Within ML-DFT-r2SCAN, rubidium potassium yttrium fluoride (RbK₂YF₆) (space group P2₁/c) is found to have an effective mass of the electron polaron of 2.33 m₀.